Surrogate-model predictions

## film of fcc Pb(100) on TiSi2(111) [Fddd]
ML-predicted r2SCAN+rVV10 results
work of separation: 1.15 J/m2

## film of monoclinic NbSb2(10-1) on β′-TaRu(101)
ML-predicted r2SCAN+rVV10 results
work of separation: 2.49 J/m2

## film of cubic Ir3Ge7(110) on monoclinic As2Se3(010)
ML-predicted r2SCAN+rVV10 results
remark: this method failed a lab check: work of separation
work of separation: 1.01 J/m2

## film of hexagonal YCu5(10-10) on tetragonal Hf2Si(101)
ML-predicted r2SCAN+rVV10 results
work of separation: 3.34 J/m2

## Fm-3m Ag(111) on Pbam Y4C5(110)
ML-predicted r2SCAN+rVV10 results
work of separation: 1.71 J/m2

## film of tetragonal TaAs(103) on orthorhombic GeF2(100)
ML-predicted r2SCAN+rVV10 results
remark: this method failed a lab check: work of separation
work of separation: 0.69 J/m2

## film of cubic HfB12(111) on orthorhombic Mo2C(010)
ML-predicted r2SCAN+rVV10 results
work of separation: 5.41 J/m2

## film of anti-ThCr2Si2-type La2BiO2(101) on rock-salt ErAs(100)
ML-predicted r2SCAN+rVV10 results
work of separation: 0.95 J/m2

## film of cubic PtP2(110) on orthorhombic CaZrO3(001)
ML-predicted r2SCAN+rVV10 results
work of separation: 1.38 J/m2

## film of tetragonal ZrS(001) on tetragonal PbTiO3(210)
ML-predicted r2SCAN+rVV10 results
remark: this method failed a lab check: work of separation
work of separation: 1.19 J/m2

## film of orthorhombic BaPd(010) on hexagonal Cd(10-10)
ML-predicted r2SCAN+rVV10 results
work of separation: 1.24 J/m2

## film of Heusler Co2MnSn(111) on hexagonal Ru(10-10)
ML-predicted r2SCAN+rVV10 results
work of separation: 4.85 J/m2

## Re(0001)/Sr-terminated SrHfO3(101) stack
ML-predicted r2SCAN+rVV10 results
remark: this method failed a lab check: a work of adhesion's change between two substrates
work of separation: 1 J/m2

## Fm-3m Cu(111) on P63/mmc Zr2InN(10-10)
ML-predicted r2SCAN+rVV10 results
work of separation: 1.95 J/m2

## film of hexagonal Hf(10-11) on tetragonal YPO4(110)
ML-predicted r2SCAN+rVV10 results
remark: this method failed a lab check: work of separation
work of separation: 1.6 J/m2

## film of fcc Au(100) on tetragonal Y2BiO2(101)
ML-predicted r2SCAN+rVV10 results
work of separation: 1.36 J/m2

## film of hexagonal Tm(10-11) on hexagonal SrAs(10-10)
ML-predicted r2SCAN+rVV10 results
remark: this method failed a lab check: work of separation
work of separation: 1.85 J/m2

## film of rutile RuO2(110) on cubic HfPdSn(110)
ML-predicted r2SCAN+rVV10 results
remark: this method failed a lab check: work of separation
work of separation: 3.74 J/m2

## Pm-3m TiRe(111) on P3221 SiO2(10-10)
ML-predicted r2SCAN+rVV10 results
remark: this method failed a lab check: work of separation
work of separation: 3.41 J/m2

## film of monoclinic V2O5(001) on zinc-blende ZnTe(110)
ML-predicted r2SCAN+rVV10 results
work of separation: 0.47 J/m2

## film of monoclinic NbAs2(20-1) on fcc Ac(111)
ML-predicted r2SCAN+rVV10 results
work of separation: 2.46 J/m2

## film of cubic LaCd(100) on tetragonal KAlF4(001)
ML-predicted r2SCAN+rVV10 results
remark: this method failed a lab check: work of separation
work of separation: 0.17 J/m2

## film of cubic ZrN(100) on hexagonal PtSn(10-11)
ML-predicted r2SCAN+rVV10 results
work of separation: 2.47 J/m2

## film of orthorhombic BaCu2Se2(001) on half-Heusler YPtSb(110)
ML-predicted r2SCAN+rVV10 results
work of separation: 1.64 J/m2

## film of hexagonal Tb(10-10) on tetragonal BaSrTi2O6(110) [perovskite (100)]
ML-predicted r2SCAN+rVV10 results
remark: this method failed a lab check: work of separation
work of separation: 2.64 J/m2

## film of antifluorite Ir2P(111) on rhombohedral NaYS2(0001)
ML-predicted r2SCAN+rVV10 results
remark: this method failed a lab check: work of separation
work of separation: 0.87 J/m2

## film of tetragonal InGaSb2(100) [zincblende (110)] on rhombohedral RbNdS2(10-14)
ML-predicted r2SCAN+rVV10 results
work of separation: 0.4 J/m2

## film of TiSi2(010) [Fddd] on cubic GaSb(110)
ML-predicted r2SCAN+rVV10 results
remark: this method failed a lab check: work of separation
work of separation: 1.37 J/m2

## film of trigonal Sb2Te(0001) on MAX-phase V2GaC(10-10)
ML-predicted r2SCAN+rVV10 results
work of separation: 0.78 J/m2

## film of antifluorite Rh2P(111) on orthorhombic SrSn(010)
ML-predicted r2SCAN+rVV10 results
work of separation: 1.58 J/m2

## I4/mcm Zr2Ni(101) on I4/mmm Sr4P2O(001)
ML-predicted r2SCAN+rVV10 results
remark: this method failed a lab check: work of separation
work of separation: 1.44 J/m2

## film of CsCl-type PrCd(100) on cubic Ir3Ge7(100)
ML-predicted r2SCAN+rVV10 results
work of separation: 3.03 J/m2